Surrogate-model predictions

Within ML-estimated r²SCAN+rVV10, Fm-3m Cs2SnCl6(111) on I41/amd CaCrO4(100) is found to have a W_sep of 0.4 J/m².
the tetragonal molybdenum monoboride (001)/cubic BaMoO3(100) interface was studied in ML-estimated r²SCAN+rVV10, where its W_sep equals 2.4 J/m².